ML-r²SCAN predicts that SrAl2SiO6 [C2/c] (at 300 K) has a median mean free path Λ of thermal energy carriers of 5.7 nm.
ML-r²SCAN predicts that Am2F22HfOs3 [No. 1] (calculated at 300 K) has a median mean free path Λ of thermal energy carriers of 10.6 nm.
ML-r²SCAN predicts that O5Y2Zr [No. 63] (calculated at 300 K) has a median mean free path Λ of thermal energy carriers of 61 nm.
ML-r2SCAN+U+rVV10 predicts that Cl2Ge [No. 166] (calculated at 300 K) has a median mean free path Λ of thermal energy carriers of 5.8 nm.
ML-r²SCAN gives CdN4Si2Zn [No. 82] (calculated at 300 K) a median mean free path Λ of thermal energy carriers of 338 nm.
ML-r2SCAN+rVV10 predicts that SeSiTe [No. 12] (calculated at 300 K) has a median mean free path Λ of thermal energy carriers of 12.9 nm.
ML-r2SCAN+rVV10 gives Sn3GeSe4 [I4/m] (at 300 K) a median mean free path Λ of thermal energy carriers of 8.2 nm.
ML-r2SCAN+rVV10 predicts that CuGeLa3Te7 [No. 173] (calculated at 300 K) has a median mean free path Λ of thermal energy carriers of 39 nm.
ML-r²SCAN gives F5IrNa [No. 15] (calculated at 300 K) a median mean free path Λ of thermal energy carriers of 5.1 nm.
ML-r2SCAN+rVV10 predicts that O8PtSe2 [No. 12] (calculated at 300 K) has a median mean free path Λ of thermal energy carriers of 15.2 nm.
ML-r2SCAN+U predicts that B4Cr3LaO12 [No. 62] (calculated at 300 K) has a median mean free path Λ of thermal energy carriers of 33.6 nm.
ML-r²SCAN predicts that Lu2OS2 [No. 36] (calculated at 300 K) has a median mean free path Λ of thermal energy carriers of 39 nm.
ML-r²SCAN gives AlAsCa2Ge [No. 11] (calculated at 300 K) a median mean free path Λ of thermal energy carriers of 17.0 nm.
ML-r²SCAN predicts that F14Hg2Zn3Zr [No. 13] (calculated at 300 K) has a median mean free path Λ of thermal energy carriers of 7.2 nm.
ML-r2SCAN+U gives La4Mn2Ni2O17V2 [No. 2] (calculated at 300 K) a median mean free path Λ of thermal energy carriers of 37 nm.
ML-r²SCAN gives AlF7Sn [No. 4] (calculated at 300 K) a median mean free path Λ of thermal energy carriers of 11.7 nm.
ML-r²SCAN gives CaO5Ti2 [No. 167] (calculated at 300 K) a median mean free path Λ of thermal energy carriers of 11.2 nm.
ML-r²SCAN gives BaSrZn2F8 [I-4] (at 300 K) a median mean free path Λ of thermal energy carriers of 6.1 nm.
ML-r²SCAN predicts that Bi2OS2 [No. 14] (calculated at 300 K) has a median mean free path Λ of thermal energy carriers of 22.2 nm.
ML-r²SCAN gives C30H32Cl2Cu2N6O2S2 [C2/m] (at 300 K) a median mean free path Λ of thermal energy carriers of 10.3 nm.
ML-r²SCAN gives Gd6ZnIr2O13 [Aea2] (at 300 K) a median mean free path Λ of thermal energy carriers of 29.8 nm.
ML-r2SCAN+rVV10 gives Cl6HfRb2 [No. 148] (calculated at 300 K) a median mean free path Λ of thermal energy carriers of 5.2 nm.
ML-r²SCAN predicts that SrSO4 [I41/a] (at 300 K) has a median mean free path Λ of thermal energy carriers of 11.6 nm.
ML-r2SCAN+rVV10 predicts that As25Ba3PoY [No. 6] (calculated at 300 K) has a median mean free path Λ of thermal energy carriers of 12.8 nm.